Estimates from a network trained on simulations for possibly hypothetical materials (not simulated directly).

SrSb on amorphous Al2O3
functional: ML-r2SCAN meta-GGA
remark: a learned potential made the glass; this method failed a lab check
EWF: 3.47 eV

crystalline Mo3AlC4 on amorphous HfO2
functional: ML-r2SCAN meta-GGA
remark: a learned potential made the glass; this method failed a lab check
EWF: 4.03 eV

AgTi–amorphous HfSiO4 interface
functional: ML-r2SCAN meta-GGA
remark: a learned potential made the glass; this method failed a lab check
EWF: 3.96 eV

CrHf on amorphous Al2O3
functional: ML-r2SCAN meta-GGA
remark: a learned potential made the glass; this method failed a lab check
EWF: 3.62 eV

largely disordered Tl3Ti–amorphous Al2O3 interface, with 4.5 O/nm² at the interface
functional: ML-r2SCAN meta-GGA
remark: a learned potential made the glass; this method failed a lab check
EWF: 4.29 eV

crystalline HfZrC2–amorphous Al2O3 interface, with 7 O/nm² at the interface
functional: ML-r2SCAN meta-GGA
remark: a learned potential made the glass; this method failed a lab check
EWF: 4.13 eV

crystalline Ti3ScN4–amorphous ZrO2 interface, with 2 O/nm² at the interface
functional: ML-r2SCAN meta-GGA
remark: a learned potential made the glass; this method failed a lab check
EWF: 4.04 eV

Pd3Cr–amorphous HfO2 interface
functional: ML-r2SCAN meta-GGA
remark: a learned potential made the glass; this method failed a lab check
EWF: 4.57 eV

Ni3In on amorphous SiO2
functional: ML-r2SCAN meta-GGA
remark: a learned potential made the glass; this method failed a lab check
EWF: 4.18 eV

largely disordered ReY–amorphous Al2O3 interface
functional: ML-r2SCAN meta-GGA
remark: a learned potential made the glass; this method failed a lab check
EWF: 3.29 eV

AuW–amorphous ZrO2 interface
functional: ML-r2SCAN meta-GGA
remark: a learned potential made the glass; this method failed a lab check
EWF: 4.38 eV

crystalline Zr on amorphous HfSiO4
functional: ML-r2SCAN meta-GGA
remark: a learned potential made the glass; this method failed a lab check
EWF: 3.91 eV

crystalline MnW–amorphous ZrO2 interface
functional: ML-r2SCAN meta-GGA
remark: a learned potential made the glass; this method failed a lab check
EWF: 3.99 eV

HfMg–amorphous ZrO2 interface
functional: ML-r2SCAN meta-GGA
remark: a learned potential made the glass; this method failed a lab check
EWF: 3.57 eV

crystalline Nb3Hf on amorphous SiO2
functional: ML-r2SCAN meta-GGA
remark: a learned potential made the glass; this method failed a lab check
EWF: 3.84 eV

Y3Ag–amorphous SiO2 interface
functional: ML-r2SCAN meta-GGA
remark: a learned potential made the glass; this method failed a lab check
EWF: 3.26 eV